Estimates, from a fitted model

Columns: ML-estimated Debye temperature [kelvins]; ML-estimated modulus of rigidity [GPa]; ML-estimated formation enthalpy [eV/at.]; ML-estimated bulk modulus [GPa]; ML-estimated thermal conductivity κ [W/(m K)]
MgMn6Si6 = 653 110 -0.30 158 6.9
Os2Ti4O = 369 100 -1.15 261 5.0
CuMnYSi2 = 441 76 -0.59 110 17.9
ZrP2Ru4 = 388 100 -0.74 230 10.8
CoHf2P5 = 450 90 -0.91 155 9.4
Bi5V4 (No. 139) = 175 29 -0.06 57 2.57
FeGdC2 = 446 80 -0.32 151 8.5
Rh1.08Ge0.99Si0.01 = 329 67 -0.58 163 8.7
CoCeSb = 252 40 -0.80 74 2.28
Cr3Eu2O12 = 320 27 -2.30 59 3.01
Fe2.64GeS0.16Te1.84 = 223 24 -0.17 44.4 4.06
Gd3PbO = 220 39 -1.68 80 2.21
NaCPO = 275 9 -0.83 20.0 3.31
MgVZr2 (No. 223) = 278 32 -0.01 85 13.0
CaMn2N2 = 482 71 -0.79 108 7.8
Ar0.3In0.7 = 175 17 -0.15 39.0 18.6